Approximate values from a learned model (not simulated directly):

ML-r2SCAN gives a (011)-oriented surface of ordered Rb0.5K0.5AuS (Amm2, orthorhombic) (from the bulk band edges) an ionization potential of 4.1 eV.

ML-HSE06 predicts that a (131)-oriented surface of CaPb5Se6 (C2/m, monoclinic) (from the bulk band edges) has an ionization potential of 4.6 eV.

ML-r²SCAN+rVV10 predicts that a (001)-oriented surface of C14H15BrN2O (P-1, triclinic) (from the bulk band edges) has an ionization potential of 5.3 eV.

ML-r2SCAN gives a (102)-oriented surface of WPdSn2BaO9 (P2_1, monoclinic) (from the bulk band edges) an ionization potential of 5.7 eV.

ML-r2SCAN gives a (201)-oriented surface of zirconium selenite (P2_1, monoclinic) (from the bulk band edges) an ionization potential of 7.6 eV.

ML-r²SCAN+rVV10 gives a (0001)-oriented surface of In2Cs3Cl9 (P6_3/mmc, hexagonal) (from the bulk band edges) an ionization potential of 7.1 eV.

ML-HSE06 predicts that a (11-1)-oriented surface of FeNi19O20 (C2/m, monoclinic) (from the bulk band edges) has an ionization potential of 4.6 eV.

ML-HSE06 predicts that a (102)-oriented surface of ordered Mg0.5Zn0.5Se (I-42d, tetragonal) (from the bulk band edges) has an ionization potential of 6.6 eV.

ML-r²SCAN+rVV10 gives the (100) surface of AgBi5Te8 (P-42m) (from the bulk band edges) an ionization potential of 4.9 eV.

ML-r2SCAN predicts that the (100) surface of Ba2YTaO6 (Pc) (from the bulk band edges) has an ionization potential of 5.8 eV.

ML-HSE06 predicts that the (011) surface of C7H4CdN4O3 (P21/c) (from the bulk band edges) has an ionization potential of 7.2 eV.

ML-HSE06 gives a (015)-oriented surface of ScS2 (Immm, orthorhombic) (from the bulk band edges) an ionization potential of 6.2 eV.

ML-HSE06 predicts that a (10-10)-oriented surface of WSc2MgN4 (P6_3/mmc, hexagonal) (from the bulk band edges) has an ionization potential of 3.1 eV.

ML-HSE06 predicts that a (10-10)-oriented surface of AuRbS5 (P-3, trigonal) (from the bulk band edges) has an ionization potential of 5.3 eV.

ML-HSE06 predicts that the (331) surface of K2HfCl6 (Fm-3m) (from the bulk band edges) has an ionization potential of 8.2 eV.

ML-HSE06 predicts that the (021) surface of Na3P (Pmmn) (from the bulk band edges) has an ionization potential of 2.7 eV.